Surrogate-model predictions (not simulated directly)

[ML-r²SCAN+U] Al2Hg2O7 (space group C2/c, no. 15), absolute temperature 300 K: frequency below which heat is carried (90%) = 211 cm-1
[ML-r²SCAN] ordered Sc2Te0.5S2.5 (space group Imm2, no. 44), absolute temperature 300 K: frequency below which heat is carried (90%) = 186 cm-1
[ML-r²SCAN+U] SrFe2Si4O12 (space group C2, no. 5), absolute temperature 300 K: frequency below which heat is carried (90%) = 229 cm-1
[ML-r²SCAN] KMg4AsSb2 (space group Pnnm, no. 58), absolute temperature 300 K: frequency below which heat is carried (90%) = 151 cm-1
[ML-r²SCAN+rVV10] ordered SrCa2InAs2.5P0.5 (space group C2, no. 5), absolute temperature 300 K: frequency below which heat is carried (90%) = 121 cm-1
[ML-r²SCAN] CaPd(BS3)2 (space group R-3, no. 148), absolute temperature 300 K: frequency below which heat is carried (90%) = 137 cm-1
[ML-r²SCAN+rVV10] LiGa7B2S10 (space group P1), at 300 K: frequency below which heat is carried (90%) = 95 cm-1
[ML-r²SCAN] Er2O2Te (space group I4/mmm, no. 139), absolute temperature 300 K: frequency below which heat is carried (90%) = 388 cm-1